formula & space group & case & method & remark & result \\
\hline
glassy silicon yttrium aluminum oxide (Y/(Si+Y+Al) = 0.23, Al/(Si+Y+Al) = 0.17) & - & - & ML-DFT (r2SCAN) & a learned potential made the glass & estimated band gap including tail states 4.70 eV \\
melt-quenched amorphous Ga-Ag (37 at.% Ag, balance Ga) & - & - & ML-DFT (r2SCAN) & a learned potential made the glass & static dielectric constant ε0 19.7 \\
zinc blende BaS & - & sulfur vacancy (V_S) diffusion, path: the easiest & ML-r²SCAN+rVV10 on a learned potential's paths & - & migration barrier 0.94 eV \\
Ru3Nb on amorphous HfO2 with 4.5 O/nm² between them & - & - & ML-DFT (r2SCAN) & a learned potential made the glass; this method failed a lab check & effective workfunction Φ_eff 4.57 eV \\
antimony(0001)/1L platinum diselenide junction & - & - & ML-r²SCAN+rVV10 with HSE06 band edges & this method failed a lab check & n-type Schottky barrier height 0.41 eV \\
CaY3Nb3BiO12 & P21/c & 300 K & ML-DFT (r2SCAN) & - & isotopically pure lattice thermal conductivity 2.31 W/(m·K) \\
LaAl0.25Lu0.75O3/lead hafnate on a (001) KTa0.25Nb0.75O3 substrate & - & - & an ML model of a dielectric-dependent hybrid + spin-orbit coupling & this method failed a lab check & conduction-band offset (PbHfO3 minus LaAl0.25Lu0.75O3) -3.08 eV \\
stack of two CdCl2 monolayers & - & - & ML-r²SCAN+rVV10 & this method failed a lab check & work of adhesion 0.181 J m-2 \\
titanium aluminide (101)–tantalum disilicide (10−11) interface & - & - & ML-r²SCAN+rVV10 & this method failed a lab check & interfacial work of separation 3.44 J m-2 \\
RbY2AgSe4 & Cmcm & - & ML-r²SCAN+rVV10 & - & electron effective mass 0.72 m_e \\
cubic CoGa(111)/trigonal CaMg2Sb2(0001) stack & - & - & ML-r²SCAN+rVV10 with HSE06 band edges & this method failed a lab check & n-type Schottky barrier height 0.55 eV \\
Na2NiSe2 & Cmc21 & - & ML-hybrid DFT (HSE06) & - & optical dielectric constant 5.70 \\
Hf2Be3 & P4/mbm & - & ML-DFT (r2SCAN) & - & plasma frequency ωp 4.03 eV \\
ferroelectric orthorhombic zirconia(100) with a β-Mo2N(001) overlayer & - & - & ML-r²SCAN+rVV10 & this method failed a lab check & interfacial work of separation 2.50 J m-2 \\
Ni2Cu3 & R-3m & - & ML-DFT (r2SCAN) & - & shear modulus 75 GPa \\
WHfSe4 & P-6m2 & selenium on the tungsten site (SeW), in the growth regime where the defect forms most readily & ML-r²SCAN+rVV10 with HSE06 band edges & further charges may be stable & defect formation enthalpy with the Fermi energy at midgap 2.82 eV \\
AlAs0.9375Sb0.0625/GaAs0.125P0.875 on a (001) Al0.3125Ga0.6875P substrate & - & - & ML-HSE06 + spin-orbit coupling & this method failed a lab check & valence-band offset (AlAs0.9375Sb0.0625 minus GaAs0.125P0.875) 0.20 eV \\
glassy SiTeON (31.6 at.% Si, 3.9 at.% Te, 51.6 at.% O and 12.9 at.% N) & - & - & ML-r²SCAN+rVV10 & a learned potential made the glass & elastic modulus (E) 87 GPa \\
ZnInAsTe & R3m & oxygen at the arsenic position (OAs) & ML-r²SCAN+rVV10 with HSE06 band edges & further charges may be stable & acceptor ionization energy (0/-1) 0.97 eV \\
MgCdZn2S4 & I-42m & magnesium on the zinc site (MgZn), in the growth regime where the defect forms most readily & ML-r²SCAN with HSE06 band edges & further charges may be stable & defect formation enthalpy with the Fermi energy at midgap -0.01 eV \\
Y2IrAl (0 1 0) & P21/m & - & ML-DFT (r2SCAN) & - & electron work function 3.33 eV \\
P63mc CdSe(11-20) on Pnma GeSe(001) & - & - & ML-r²SCAN+rVV10 & this method failed a lab check & interfacial work of separation 0.29 J m-2 \\
LiAg3HfS4 & P-43m & - & ML-r²SCAN+rVV10 & - & electron effective mass 0.35 m_e \\
Hf4V6BeAl & P-3m1 & - & ML-DFT (r2SCAN) & - & ρ(300 K) 151 μΩ-cm \\
LaP3 & C2/m & Ge on P's site & ML-hybrid DFT (HSE06) & further charges may be stable & acceptor ionization energy (0/-1) 0.16 eV \\
sodium(110)–Sr-terminated strontium hafnate (101) interface & - & - & ML-r²SCAN+rVV10 with HSE06 band edges & - & n-type Schottky barrier height 1.91 eV \\
cubic PtSn2(111)/cubic ScAuSn(110) stack & - & - & ML-r²SCAN+rVV10 with HSE06 band edges & this method failed a lab check & n-type Schottky barrier height 0.27 eV \\
RbMg2Cd2Te2I2Cl12 & P-1 & - & ML-hybrid DFT (HSE06) & - & estimated bandgap energy 1.28 eV \\
Nb3In on silicon(110) & - & - & ML-r²SCAN with HSE06 band edges & this method failed a lab check & n-type Schottky barrier height 0.34 eV \\
CaMnF6 & C2/m & - & ML-hybrid DFT (HSE06) & - & estimated bandgap energy 5.34 eV \\
cubic tin telluride (100) with a tetragonal zinc fluoride (100) overlayer & - & - & ML-r²SCAN+rVV10 & this method failed a lab check & interfacial work of separation 0.34 J m-2 \\
glassy Se-Hf-Ge (24 at.% Hf and 20 at.% Ge, balance Se) & - & - & ML-r²SCAN with HSE06's shift & a learned potential made the glass; this method failed a lab check & estimated optical band gap (Tauc) 1.76 eV \\